Machine-learning estimates, not calculations

surrogate HSE06 predicts that a nearest-neighbor pair of a Zn_Al substitution and calcium at an aluminum site in sapphire (Al2O3) (remark: shallow levels aren't counted) has a transition level above valence band (-1/-2) of 1.85 eV. ML-predicted HSE06 gives substitutional Si on the Ga site directly beside Fe occupying one Ga site in β-Ga2O3 a binding energy (positive if they attract) (Fermi level at the host's own trapped hole's level) of -0.23 eV. estimated HSE06 predicts that the Ca_Zn-Na_Zn complex in zinc-blende ZnS has a neutral-state association energy of 0.12 eV. estimated HSE06 predicts that beryllium on the indium site paired with tin substituting for indium in bixbyite In2O3 (space group Ia-3) has a binding energy with pair and constituents neutral of 1.89 eV. surrogate HSE06 gives a Mn_i interstitial beside yttrium in place of one gallium atom in zinc-blende GaAs (remark: shallow levels aren't counted) a position of the +1/0 level above the VBM of 0.92 eV. surrogate HSE06 predicts that interstitial vanadium diffusion in tetragonal stannous oxide (space group P4/nmm) (2+ charge state) has a migration barrier of 1.04 eV. ML-estimated HSE06 predicts that Ta on Hf's site next to interstitial C in polar orthorhombic HfO2 has a binding energy (positive if they attract) (between neutral defects) of 1.68 eV. estimated HSE06 gives the nearest-neighbour configuration of Cu at an interstitial site and substitutional N on the O site in monoclinic ZrO2 (remark: shallow levels aren't counted) a E_C − ε(+6/+4) of 4.07 eV. ML-HSE06 gives Al on C's site next to Al on Si's site in zinc-blende SiC a complex binding energy with E_F at the conduction band's bottom of -0.61 eV. ML-HSE06 predicts that a single Ga atom replacing Si in the first coordination shell of the Ga-on-Si substitution in ZrSiO4 (space group I41/amd) (remark: shallow levels aren't counted) has a location of ε(-1/-2) above the valence band edge of 1.23 eV. estimated HSE06 predicts that a C_Y substitution next to a vacant O site in cubic Y2O3 (space group Ia-3) has a neutral-state association energy of 2.25 eV. surrogate HSE06 gives the B_Si-Mn_i complex in hafnon (HfSiO4) a pair binding energy (B_Si(-1) + Mn_i(0) → B_Si–Mn_i(-1)) of 0.49 eV.